To the reader: each result here is what a machine-learned model estimates the named functional would give, not a calculation or measurement. Some random noise has been added.

ML-predicted HSE06 predicts the binding energy (neutral pair relative to its separate neutral parts, positive if bound) for a single Ni atom replacing Si directly beside interstitial Hf in Si to be 2.2 eV.
We report the ML-predicted HSE06 incremental interstitial binding energy for a dopant-vacancy complex of composition Be2V in Ge after capturing one Zn atom in an interstitial position (remark: all defects neutral) as 3.7 eV.
We consider an overlayer of Ta(110) on tetragonal zirconia-type HfO2(101) with H at an areal density of 4.5 nm^-2 at the buried interface (remark: this method failed a lab check: a work of adhesion's change between two substrates), for which the ML-predicted r2SCAN+rVV10 work of separation is about 1.91 J/m².
With exchange and correlation described by ML-predicted HSE06, the pair dissociation energy (energy needed to split the neutral pair into isolated neutral defects) for the first-neighbour pair formed by Zr at an interstitial site and substitutional Te on the O site in bixbyite In2O3 is -1.2 eV.
Note that the ML-predicted HSE06 attachment energy (one extra neutral interstitial joining a neutral cluster, positive if bound) for the vacancy-centred Si4V cluster in germanium with S at an interstitial site attached is about 3.6 eV.
The ML-predicted HSE06 result for the complex binding energy (sum of the two neutral formation energies minus that of the neutral pair) of the F_i defect with interstitial Zn as its nearest neighbour in WS2 (P63/mmc) is about 2.0 eV.
Here the energy of segregation (dopant at the optimal interface site minus dopant in the semiconductor) for the Se-on-Si substitution at the buried interface of CaGe2-covered Si(111) (remark: an idealized interface) is given by ML-predicted r2SCAN as -1.7 eV.
The interface segregation energy (lowest-energy interface site minus semiconductor bulk site) for an interface between NbSi2 and SiGe(001) containing the Ga-on-Si substitution (remark: an idealized interface), according to ML-predicted r2SCAN, is -0.9 eV.
Result for RuAl(110)/Hf-ended SrHfO3(101) (orthorhombic perovskite structure) with Cl at a dose of 6.8e14 cm^-2 between film and substrate (remark: this method failed a lab check: a work of adhesion's change between two substrates), ML-predicted r2SCAN+rVV10 level, relaxed film-substrate work of separation: about 0.5 J/m².
System: Ag(001) on HfC(001) (rock salt structure) with B impurities at 8.4e14 cm⁻² between them (remark: not checked against measurements); functional: ML-predicted r2SCAN; relaxed separation work: 1.9 J/m2.
At the ML-predicted r2SCAN level, the energy of segregation (dopant at the optimal interface site minus dopant in the semiconductor) for V3Ge (relaxed from COD 1538974) on Si(001) with the C_Si substitutional defect at the interface (remark: an idealized interface) is -1.2 eV.
System: Nb2O5(111) (B-type pentoxide structure) covered first with N at an areal density of 4.0 nm^-2 and then with Pd(111) (remark: not checked against measurements); functional: ML-predicted r2SCAN; relaxed interfacial work of separation: about 0.3 J/m2.
What does ML-predicted r2SCAN give for the interface segregation energy of an interstitial Cr atom at the plane of contact between ZrGe and SiGe(001) (remark: an idealized interface)? about -2.4 eV.
Note that the ML-predicted HSE06 neutral complex binding energy for SiGe (F-43m) containing the Sb_Si substitutional defect and Fe substituting for Si as nearest neighbours is 1.5 eV.
